Machine-learning estimates, not calculations

## Ga(111) on top of Ni3N(10-11)
estimated r2SCAN+rVV10 results
work of separation: 4.14 J m⁻²

## I4/mcm CoSn2(100) on F-43m GaSb(110)
estimated r2SCAN+rVV10 results
remark: this method failed a lab check: work of separation
work of separation: 0.88 J m⁻²

## R-3m PdCoO2(0001) on P63/mmc Re(10-11)
estimated r2SCAN+rVV10 results
work of separation: 6.07 J m⁻²

## YP(100) on top of OsAl2(110)
estimated r2SCAN+rVV10 results
remark: this method failed a lab check: work of separation
work of separation: 1.96 J m⁻²